Estimates, from a fitted model

# ML-estimated band gap [eV]; ML-estimated Young modulus [GPa]
Ba0.3Sr1.7ZnWO6 3.64 146
N0.2C0.8 3.22 117
Sr5Pd4O13 1.31 141
Cl6Hg3O2Ti 2.97 24.8
Eu0.8Ba0.2O 1.20 126
NbCaPO2 1.14 154
BiSAlO2 2.10 140
RhDySe3 0.70 106